Estimates, from a fitted model

For each compound: ML-estimated formation enthalpy [eV per atom]; ML-estimated maximum zone-centre phonon frequency [THz]
P₀.₉Ge₀.₁: -0.06 15.3
KMg₃: 0.02 7.71
TiAgNO: -1.5 22.6
TeI₂: -0.09 5.19
Ga3In2: -0.02 5.29
Gd₀.₉₇Eu₀.₀₃CoO₂.₉₉₂: -2.6 20.1
Fm3̄m Ti₀.₉Mn₀.₁H₁.₅: -0.48 40.3
HfMg₂: -0.01 7.99
TeZn₂: -0.32 6.32
CaCu2: -0.13 6.65
SrSe₂: -1.5 7.16
SCl₄: -0.30 16.0
AlTe: -0.52 12.2
P3̄m1 Cs₂SnF₆: -3.0 16.9
RbGdBr₄: -2.1 5.36
PO2: -2.2 40.1
Pd3Al: -0.67 8.17
Mg₃In₆Cu₉Ag₂: -0.12 7.61
Cr₀.₅₉Ga₁.₄₁O₃: -2.3 22.9
P2₁/c NdBr₃O₁₀: -0.62 27.7
Cu₁₂P₄S₁₃: -0.32 15.0
CrMoS₆: -0.58 17.1
TbGaS₃: -1.7 11.6
Li₄Sm₄H₂C₂O₅: -2.1 45.8